Calculated results with some random noise added

Q: What does approximate hybrid DFT (HSE06) give for W incorporated on the Hf sublattice in monoclinic hafnium oxide (remark: some electrons of W_Hf(-3) may be the host's own)?
A: The (-/3-) thermodynamic transition level above the valence band edge is 5.28 eV.

Q: What does approximate hybrid DFT (HSE06) give for vacancy-assisted diffusion of substitutional B on C sites in 3C-silicon carbide [F-43m] (q = +1)?
A: The E_mig for 3D diffusion is 5.26 eV.

Q: What does approximate DFT (r2SCAN) give for La hopping between interstitial positions in rhombohedral yttrium oxyfluoride [R-3m] (q = +3) (remark: In r2SCAN the search met a form with two or more host atoms on other elements' sites, 3.7 eV under the path's top)?
A: The migration energy in the (0 0 1) plane is 3.62 eV.

Task: estimate the approximate hybrid DFT (HSE06) result for Al on Zr's site next to C on O's site in HfZrO4 [Pc] (an ordered alloy) (remark: the host may rearrange around Al_Zr–C_O(+5); Al_Zr–C_O(+5) may not be converged).
Answer: (5+/3+) thermodynamic transition level above the valence band edge 2.18 eV

Task: estimate the approximate hybrid DFT (HSE06) result for Ga on Al's site next to Ga on Al's site in theta-Al2O3 [C2/m] (remark: some electrons of Ga_Al–Ga_Al(-2) may be the host's own; the host may rearrange around Ga_Al–Ga_Al(-2)).
Answer: (0/2-) thermodynamic transition level above the valence band edge 6.58 eV

Q: What does approximate DFT (r2SCAN) give for Sn hopping between interstitial positions in α-quartz silica [P3_221] (q = +2) (remark: The lowest form's or the saddle's largest moves, in the smaller cell and then in HSE06, add up to over 0.8 Å, so HSE06's value is less sure)?
A: The [0 0 1] migration barrier is 0.03 eV.

Q: What does approximate hybrid DFT (HSE06) give for the C-Sr pair (C_O–Sr_Zr) in monoclinic zirconia?
A: The (-/2-) thermodynamic transition level above the valence band edge is 3.56 eV.

Q: What does approximate hybrid DFT (HSE06) give for the Li-Mg pair (Li_Al–Mg_Al) in wurtzite aluminum nitride?
A: The pair binding energy (> 0 is attractive) for Li_Al (q = 0) + Mg_Al (q = 0) → (Li_Al–Mg_Al) (q = 0) is 0.21 eV.